A machine-learned model estimated all of the following values to approximate the stated functional; they are not calculations or measurements. Some random noise has been added.

[surrogate r²SCAN] The relaxed work of separation (impurity left on the energetically preferred surface) for Mg(0001) deposited over 9.9 carbon atoms per square nanometre on rock salt-type ZrC(001) (remark: not checked against measurements) is about 1.6 J m-2.
Surrogate r²SCAN | aluminum substituting for Ge placed at the CoSi2-on-Ge(100) interface (remark: an idealized interface) | dopant segregation energy (positive if the dopant prefers the semiconductor interior to every interface site) | -0.5 eV
The surrogate HSE prediction for the interstitial-to-cluster binding energy of the Zn_i defect added to the vacancy-dopant cluster SiV in diamond-cubic Ge (Fd-3m) (remark: all defects neutral) is about 4.8 eV.
With the surrogate HSE functional, the E$_b$ for neutral pair from neutral constituents (positive = bound) for a defect pair of Sn replacing Cd and a Cd vacancy in CdTe works out to 1.8 eV.
Modelling a zirconium–scandium defect pair (Zr_{Ti}–Scᵢ) in anatase (titanium dioxide) with surrogate HSE, one finds that the E_bind (neutral defects, energy released on pairing) is about 0.48 eV.
The incremental interstitial binding energy that surrogate HSE assigns to vanadium at an interstitial site attached to a cluster of three Te substituted next to a vacancy in germanium (Ge) (remark: all defects neutral) is about 1.4 eV.
For Ru(0001) on tugarinovite-type MoO2(100) with sulfur at a dose of 1.2e15 cm^-2 where the two meet (remark: this method has passed no lab check, and failed one on pairs that react), surrogate r2SCAN+rVV10 gives the work of separation (relaxed separated slabs minus the joined interface, per unit area, with the impurity on its preferred side) as 0.6 J m-2.
